Surrogate-model predictions

{"compound": "wurtzite GaN", "system": "Re-on-Ga substitution as a nearest neighbour of an extra N atom between lattice sites", "method": "ML-predicted HSE06", "energy gain upon Re_Ga(+2) + N_i(+1) → Re_Ga–N_i(+3) [eV]": -0.2}
{"compound": "α-SnO", "space_group": "P4/nmm", "system": "yttrium on the tin site next to a zinc atom occupying a tin site", "method": "ML-HSE06", "remark": "shallow levels aren't counted", "thermodynamic charge transition level (0/-1) from the valence band [eV]": 0.26}
{"compound": "zinc-blende GaAs", "system": "1NN complex of the Al_Ga substitutional defect with the Si-on-Ga substitution", "method": "ML-estimated HSE06", "pair binding energy for a Fermi level at mid-gap [eV]": -0.02}
{"compound": "bromellite (BeO)", "system": "boron on the beryllium site next to titanium substituting for beryllium", "method": "ML-HSE06", "association energy for B_Be(-4) + Ti_Be(0) → B_Be–Ti_Be(-4) [eV]": 1.65}
{"compound": "4H-SiC", "system": "complex of Ga in place of one C atom and a Ti_Si substitution", "method": "ML-estimated HSE06", "remark": "shallow levels aren't counted", "energy of the +2/+1 transition above the valence band top [eV]": 0.17}
{"compound": "cubic Y2O3", "space_group": "Ia-3", "system": "complex of a Sn_Y substitution and Zr on the Y site", "method": "surrogate HSE06", "remark": "shallow levels aren't counted", "thermodynamic 0/-1 level above the valence band [eV]": 5.06}
{"compound": "alpha-Al2O3", "space_group": "R-3c", "system": "one Se atom in place of a host O atom and one Zr atom in place of a host Al atom on neighbouring sites", "method": "ML-estimated HSE06", "remark": "shallow levels aren't counted", "transition level above valence band (-1/-2) [eV]": 7.98}
{"compound": "bulk 2H-WS2", "system": "1NN complex of one Al atom in place of a host W atom with one N atom in place of a host S atom", "method": "ML-HSE06", "remark": "shallow levels aren't counted", "E(-1/-2) − E_VBM [eV]": 0.66}
{"compound": "hafnon, HfSiO4", "system": "Ga_Si-I_O pair", "method": "estimated HSE06", "binding energy (positive if they attract) (Ga_Si(-1) + I_O(+1) → Ga_Si–I_O(0)) [eV]": 1.04}
{"compound": "BN", "space_group": "F-43m", "system": "Cu interstitial in charge state +2, zinc-blende", "method": "ML-estimated r2SCAN", "migration barrier [eV]": 1.08}
{"compound": "monoclinic HfO2", "system": "single Cr interstitial and a single Ta atom replacing Hf side by side", "method": "surrogate HSE06", "pair binding energy (Ta_Hf(+1) + Cr_i(+1) → Ta_Hf–Cr_i(+2)) [eV]": -0.1}
{"compound": "C", "space_group": "Fd-3m", "system": "C monovacancy adjacent to the I-on-C substitution", "method": "ML-estimated HSE06", "binding energy (positive if they attract) (between neutral defects) [eV]": 11.63}
{"compound": "wurtzite AlN", "system": "1NN complex of a single Re atom replacing Al with substitutional Mg on the Al site", "method": "ML-HSE06", "binding energy in the neutral charge state [eV]": 3.29}
{"compound": "bulk 2H-MoS2", "system": "Br atom occupying a S site paired with In substituting for Mo", "method": "ML-predicted HSE06", "remark": "shallow levels aren't counted", "position of the 0/-1 level above the VBM [eV]": 0.06}
{"compound": "InGaZnO4", "space_group": "P2/m", "system": "Mg_In substitutional defect and one F atom in an interstitial position on neighbouring sites, an ordered alloy", "method": "surrogate HSE06", "binding energy for Mg_In(-1) + F_i(0) → Mg_In–F_i(-1) [eV]": 0.47}
{"compound": "BAs", "space_group": "F-43m", "system": "Hf atom at an interstitial site in the 0 charge state, zinc-blende", "method": "ML-estimated r2SCAN", "migration barrier [eV]": 2.77}